Estimates from a network trained on simulations for known or invented materials (not calculations).

With ML-r²SCAN+rVV10, we obtain for Pmmn Cu3Sn(001) on Fm-3m KCl(100) (remark: this method failed a lab check) an ideal work of separation of 0.30 J/m^2. Calculations on a Pd5B2(100) contact on SrGa4O7(110), lattice match 3 with ML-r²SCAN+rVV10 with HSE06 band edges (remark: this method failed a lab check) yield a Schottky barrier height for electrons of 1.12 eV. Calculations on the (010) surface of SO2 [Ima2] (from the bulk band edges) with ML-r²SCAN yield an IP of 8.28 eV. Calculations on Ag3Ge2 [#74] with ML-r²SCAN yield a predicted energy gap of 0.00 eV.